A fitted model's guesses

Nb2NiTe4 (P-3m1) by ML-r2SCAN+rVV10 → hydrostatic bulk modulus 41 GPa
Pa2IrAl3 (P6_3/mmc, No. 194) by ML-DFT (r2SCAN) → hydrostatic bulk modulus 133 GPa
CuRh(SO4)2 (C2/m) by ML-DFT (r2SCAN) → hydrostatic bulk modulus 51 GPa
SrZr5O11 (Cmcm, No. 63) by ML-DFT (r2SCAN) → hydrostatic bulk modulus 169 GPa
AgScTiTe4 (Imma, No. 74) by ML-r2SCAN+rVV10 → hydrostatic bulk modulus 54 GPa
Cr2GaSb3O6F6 (P-1) by ML-r2SCAN+U → hydrostatic bulk modulus 51 GPa
Co5Pd3 (P4/mmm, No. 123) by ML-DFT (r2SCAN) → hydrostatic bulk modulus 191 GPa
ErPtIn4 (Cmcm, No. 63) by ML-DFT (r2SCAN) → hydrostatic bulk modulus 81 GPa
PtZrPd6 (P4/mmm, No. 123) by ML-DFT (r2SCAN) → hydrostatic bulk modulus 190 GPa
Sc2GeAs (P4/mmm, No. 123) by ML-DFT (r2SCAN) → hydrostatic bulk modulus 86 GPa
Pa6C2Bi (C2/m, No. 12) by ML-r2SCAN+rVV10 → hydrostatic bulk modulus 103 GPa
InMo3O6 (P6_322, No. 182) by ML-DFT (r2SCAN) → hydrostatic bulk modulus 50 GPa